Learned estimates of DFT results for real and hypothetical materials (not first-principles results)

| crystal | space group | theory | optical birefringence |
|---|---|---|---|
| CrF15K5Sn3 | P63/mmc, #194 | ML-r2SCAN and HSE06 | 0.027 |
| B4Ho2O12SZn4 | C2/c, #15 | ML-HSE06 hybrid DFT | 0.051 |
| CaLaO6ScZr | C2/m, #12 | ML-r2SCAN, of the electrons alone, at long wavelengths | 0.041 |
| H2N2O4Pb | P212121, #19 | ML-r2SCAN and r2SCAN+rVV10 | 0.080 |
| AuPPb2Pt3S4 | P21, #4 | ML-r2SCAN meta-GGA | 0.188 |
| K3O6Sr2Ta | C2/m, #12 | ML-PBE0, of the electrons alone, at long wavelengths | 0.062 |
| β-K2SO4-type dirubidium tetrachlorocobaltate | - | ML-HSE06 hybrid DFT | 0.016 |
| C3H7O8Yb | P-1 | ML-r2SCAN meta-GGA | 0.087 |